Learned estimates of DFT results for materials that may not exist (not simulated directly):

We ran ML-r2SCAN+rVV10 on triclinic Mg2Be2Zn2Cd2Te3S5 in #2 and found that its mean lattice thermal conductivity with one isotope of each element at 300 K by the Boltzmann equation in r2SCAN is 5.5 W/(m K).
When Rb3Na2CeMoF11 in P-1 (at 300 K) is calculated with ML-r2SCAN+U, the isotopically pure lattice thermal conductivity is 0.90 W/(m K).